Crystal, Space group, Method, Estimated minimum direct band gap [eV]
FeZrO₄, "Cmmm, No. 65", ML-HSE06, 1.78
TcCdO₄Cl, "C2/m, No. 12", ML-HSE06, 3.71